Learned estimates of DFT results for possibly hypothetical materials (not calculations):

When CaY14Zn (P-6m2, no. 187) is calculated with ML-r2SCAN meta-GGA, the DOS(EF) is 0.82 per eV per atom. We ran ML-r2SCAN meta-GGA on TiCuAl4 (I4/mmm, no. 139) and found that its DOS(EF) is 0.344 per eV per atom. When Ni2Ir3 (Cmcm, no. 63) is calculated with ML-r2SCAN meta-GGA, the DOS(EF) is 1.12 per eV per atom. When Au6InB (I4/mmm, no. 139) is calculated with ML-r2SCAN meta-GGA, the DOS(EF) is 0.263 per eV per atom. We ran ML-r2SCAN meta-GGA on MoCr3Ga2N2 (Pmc2_1, no. 26) and found that its DOS(EF) is 0.335 per eV per atom. We ran ML-r2SCAN meta-GGA on Mg4Ru5Ga (P6_3/mcm, no. 193) and found that its DOS(EF) is 0.686 per eV per atom. When La5YP6 (C2/m) is calculated with ML-r²SCAN+rVV10, the DOS(EF) is 0.0277 per eV per atom. When Sc3Zn2PtN3 (P1, no. 1) is calculated with ML-r2SCAN meta-GGA, the DOS(EF) is 0.187 per eV per atom.